Ba<sub>12</sub>MgAg<sub>5</sub> (Immm); ML-r²SCAN; unscreened Drude ħω_p 1.54 eV
Sr<sub>2</sub>NiIrGe<sub>2</sub> (Ibam); ML-r2SCAN+rVV10; unscreened Drude ħω_p 2.96 eV